Estimates for ideal, clean interfaces

| crystal | method | remark | ideal work of separation (W_sep) [J m⁻²] |
|---|---|---|---|
| β-Mo₂N(001) grown on fcc gold(110) | estimated r2SCAN+rVV10 | - | 2.82 |
| fcc palladium(111) grown on tetragonal hafnium oxide (101) | estimated r2SCAN+rVV10 | this method failed a lab check: work of separation | 1.4 |